{"formula": "Sc16Zn2NiAg2Pt", "sg": "C2/m", "xc": "ML-r2SCAN meta-GGA", "spin polarisation of the current [%]": 9}
{"formula": "V4CeRh3O12", "sg": "Pm", "xc": "ML-r2SCAN meta-GGA", "spin polarisation of the current [%]": 98}
{"formula": "hexagonal V4AuNbN2", "sg": "No. 187", "xc": "ML-r2SCAN meta-GGA", "spin polarisation of the current [%]": -4}
{"formula": "tetragonal Al2Fe7CuAgIr", "sg": "No. 111", "xc": "ML-r2SCAN meta-GGA", "spin polarisation of the current [%]": 68}
{"formula": "tetragonal Hf2Co4CuSnMo", "sg": "No. 115", "xc": "ML-r2SCAN meta-GGA", "spin polarisation of the current [%]": 42}
{"formula": "tetragonal Ba2SrMn3Cu3Si4", "sg": "No. 119", "xc": "ML-r2SCAN meta-GGA", "spin polarisation of the current [%]": 25}
{"formula": "orthorhombic Mg7Co2Ge2", "sg": "No. 62", "xc": "ML-r2SCAN meta-GGA", "spin polarisation of the current [%]": 32}
{"formula": "Zr4Sc12Zn4Co15Rh45", "sg": "P4/mmm", "xc": "ML-r2SCAN meta-GGA", "spin polarisation of the current [%]": 18}
{"formula": "tetragonal Y3Cu2Rh", "sg": "No. 123", "xc": "ML-r2SCAN meta-GGA", "spin polarisation of the current [%]": 1}
{"formula": "tetragonal Cr2AlB2", "sg": "No. 127", "xc": "ML-r2SCAN meta-GGA", "spin polarisation of the current [%]": -13}
{"formula": "MnPdGa2", "sg": "P4/mmm", "xc": "ML-r2SCAN meta-GGA", "spin polarisation of the current [%]": 32}
{"formula": "Ta2V4Ge4CN3", "sg": "C2/m", "xc": "ML-r2SCAN meta-GGA", "spin polarisation of the current [%]": -10}
{"formula": "tetragonal Sr2CaFe12Sb24", "sg": "No. 139", "xc": "ML-r2SCAN meta-GGA", "spin polarisation of the current [%]": 28}
{"formula": "cubic PuNi2", "sg": "No. 227", "xc": "ML-r2SCAN meta-GGA", "spin polarisation of the current [%]": -45}
{"formula": "cubic ScNi4Co", "sg": "No. 216", "xc": "ML-r2SCAN meta-GGA", "spin polarisation of the current [%]": 18}
{"formula": "monoclinic VPd3As4", "sg": "No. 10", "xc": "ML-r2SCAN meta-GGA", "spin polarisation of the current [%]": 1}